Estimates from a network trained on simulations for known or invented materials (not simulated directly)

[ML-r²SCAN] amorphous Al67Ge33 oxide (remark: a learned potential made the glass): static dielectric constant = 8.8
[ML-PBEsol] DyO(NO3) in Aem2, (001) surface: surface energy = 0.27 J/m2
[ML-r²SCAN] Be2 La6 O13 Zn2 in #147: energy of formation = -3.18 eV/atom
[ML-r2SCAN+rVV10 with HSE06 band edges] film of potassium(110) on Hf-ended strontium hafnate (010) (orthorhombic perovskite type): electron barrier = 0.78 eV